Surrogate-model predictions

Compound; Functional; Remark; Work of separation [J/m²]
PtSe2 (0001)/hexagonal MoS2 (0001); estimated r2SCAN+rVV10; this method failed a lab check: work of separation; 0.32
LaPt2 (100)/Cu3NbSe4 (100); estimated r2SCAN+rVV10; this method failed a lab check: work of separation; 1.77